Formula  Symmetry  System  Method  Result
NaNi2PrO6  I4/m  -  ML-r2SCAN+U  shear modulus 63 GPa
BaMgZn  C2/m, No. 12  neutral Mg monovacancy (V(Mg)), Mg-rich  ML-r²SCAN  formation energy 0.67 eV